Machine-learning estimates (not simulated directly).

[an ML model of the study of adsorption in HSE06+D4 (starting from r²SCAN's structures)] Ba4FeGeS3O3 (P21/c), (001) surface: energy of adsorption of oxygen from D4-corrected HSE06 = 0.8 eV
[ML-RPBE] MnPd3Si4 (P21/m), (001) surface: DFT (RPBE) adsorption energy for H* = -0.3 eV
[an ML model of the study of adsorption in HSE06+D4 (starting from r²SCAN+rVV10's structures)] hexagonal MnWSe3 (P63/mmc), (10-11) surface plane: CO adsorption energy (HSE06+D4) = -1.2 eV
[ML-DFT-r2SCAN] cubic Ti4Si (Pm-3m), (210) surface plane: r²SCAN adsorption energy of H = -1.3 eV
[an ML model of the study of adsorption in HSE06 (starting from r²SCAN's structures)] monoclinic Pd8AlSe2 (C2/m), (110) surface plane: ΔE_ads(OH) at the HSE06 level = 0.4 eV
[ML-DFT-r2SCAN] triclinic In4Co4Si3Sn3 (P-1), (001) surface plane: *CO adsorption energy ΔE from r2SCAN = -0.8 eV
[ML-RPBE] orthorhombic triniobium aluminide (Pmm2), (111) surface plane: DFT (RPBE) adsorption energy for H* = -0.9 eV
[ML-RPBE] orthorhombic Er3Ru2Al3 (Cmcm), (010) surface plane: E_ads of OH (RPBE) = -1.8 eV
[an ML model of the study of adsorption in HSE06+D4 (starting from r²SCAN's structures)] tetragonal PtGaGe (P4/nmm), (101) surface plane: CO adsorption energy (HSE06+D4) = -0.7 eV
[ML-RPBE] monoclinic Pd5RhSnSi2 (Pm), (111) surface plane: DFT (RPBE) adsorption energy for H* = -0.3 eV
[ML-BEEF-vdW, on RPBE's structures] cubic RuGa (Pm-3m), (110) surface plane: adsorption energy ΔE_H calculated with the BEEF-vdW functional = -0.4 eV
[ML-RPBE] Co3Fe5 (P4/mmm), (001) surface: DFT (RPBE) adsorption energy for O* = -0.7 eV
[an ML model of the study of adsorption in HSE06+D4 (starting from r²SCAN's structures)] dolomite-type MgSn(BO3)2, (10-14) surface plane: OH adsorption energy (HSE06+D4) = 1.7 eV
[ML-RPBE] monoclinic Ca2Tc3Ge (Cm), (100) surface plane: DFT (RPBE) adsorption energy for N* = -1.0 eV
[an ML model of the study of adsorption in HSE06+D4 (starting from r²SCAN+rVV10's structures)] tetragonal Y5RhAu9 (I4mm), (112) surface plane: energy of adsorption of sulfur from D4-corrected HSE06 = -2.3 eV
[an ML model of the study of adsorption in HSE06+D4 (starting from r²SCAN's structures)] orthorhombic ZrZnGe (Pnma), (010) surface plane: energy of adsorption of oxygen from D4-corrected HSE06 = -1.7 eV